Learned estimates of DFT results for materials that may not exist.

## BaCu3Tc4O12 (space group C2221)
ML-r2SCAN+U results
B_0: 194 GPa

## orthorhombic Au31 In1 S16 (space group Imm2), In monovacancy (V_In)
ML-DD-RSH-CAM results
remark: further charges may be stable
transition level ε(0/-) measured from the VBM: 0.61 eV